Formula & Space group & System & Functional & Remark & Acceptor ionization energy (0/−) [eV] \\
\hline
BeSiAs$_{2}$ & I$\bar{4}$2d, tetragonal & vanadium atom occupying a Be lattice site & ML-HSE06 & further charges may be stable & 1.71 \\
Sr$_{6}$Zn$_{5}$O$_{15}$ & C2, monoclinic & V$_\text{O}$ & ML-DD-RSH-CAM & further charges may be stable & 3.13 \\
ZnS & P6$_{3}$mc, hexagonal & Li$_\text{Zn}$ & ML-DD-RSH-CAM & further charges may be stable & 0.57 \\
Sr$_{6}$SeS$_{5}$ & C2/m, monoclinic & Cl$_\text{S}$ & ML-r²SCAN+rVV10 with HSE06 band edges & further charges may be stable & 3.70 \\
Li$_{8}$N$_{2}$Se & I4$_{1}$md, tetragonal & Ge$_\text{N}$ & ML-HSE06 & further charges may be stable & 2.08 \\
Na$_{2}$HgGeSe$_{4}$ & I$\bar{4}$, tetragonal & V$_\text{Se}$ & ML-HSE06 & further charges may be stable & 1.88 \\
ordered PbZr$_{0.4}$Ti$_{0.6}$O$_{3}$ & Cmm2, orthorhombic & V$_\text{Pb}$ & ML-HSE06 & further charges may be stable & 0.27 \\
CaBiCuSe$_{3}$ & P2$_{1}$/m, monoclinic & Se$_\text{Bi}$ & ML-r²SCAN with HSE06 band edges & further charges may be stable & 0.40 \\
CaBe$_{2}$N$_{2}$ & P$\bar{3}$m1, trigonal & B$_\text{N}$ & ML-r²SCAN with HSE06 band edges & further charges may be stable & 2.01 \\
BaMg$_{2}$As$_{2}$ & P$\bar{3}$m1, trigonal & Rb$_\text{Ba}$ & ML-r²SCAN+rVV10 with HSE06 band edges & further charges may be stable & 0.04 \\
YScSiO5 & P1 & Sc on Y's site & ML-HSE06 & further charges may be stable & 5.60 \\
Ba$_{3}$Si$_{6}$O$_{12}$N$_{2}$ & Cm, monoclinic & C$_\text{N}$ & ML-r²SCAN with HSE06 band edges & further charges may be stable & 2.74 \\
FeSbS & P2$_{1}$/c, monoclinic & N$_\text{S}$ & ML-r²SCAN with HSE06 band edges & further charges may be stable & 0.90 \\
Sc$_{2}$S$_{3}$ & Fddd, orthorhombic & Zr$_\text{Sc}$ & ML-r²SCAN with HSE06 band edges & further charges may be stable & 2.18 \\
MgGa$_{2}$Se$_{4}$ & Pbcn, orthorhombic & Mg$_\text{Ga}$ & ML-r²SCAN with HSE06 band edges & further charges may be stable & 0.55 \\
Sr2NbN3 & C2/c & Al on Nb's site & ML-DD-RSH-CAM & further charges may be stable & 1.38 \\
Ag$_{10}$Si$_{4}$O$_{13}$ & P$\bar{1}$, triclinic & N$_\text{O}$ & ML-DD-RSH-CAM & further charges may be stable & 1.89 \\
HgP$_{2}$ & P6, hexagonal & V$_\text{P}$ & ML-HSE06 & further charges may be stable & 0.62 \\
Na$_{2}$GeS$_{3}$ & P2$_{1}$/c, monoclinic & V$_\text{Ge}$ & ML-r²SCAN with HSE06 band edges & further charges may be stable & 2.34 \\
Pd(NO$_{3}$)$_{2}$ & P2$_{1}$/c, monoclinic & C$_\text{O}$ & ML-r²SCAN+rVV10 with HSE06 band edges & further charges may be stable & 2.19 \\
CdS & F-43m & N on S's site & ML-HSE06 & further charges may be stable & 0.66 \\
SrNiO$_{2}$ & Cmcm, orthorhombic & Co$_\text{Ni}$ & ML-r²SCAN with HSE06 band edges & further charges may be stable & 2.10 \\
BaLi$_{4}$Rh$_{2}$O$_{6}$ & Fd$\bar{3}$m, cubic & V$_\text{O}$ & ML-r²SCAN with HSE06 band edges & further charges may be stable & 2.09 \\
ScVO4 & Pnc2 & interstitial V & ML-r²SCAN with HSE06 band edges & further charges may be stable & 3.12 \\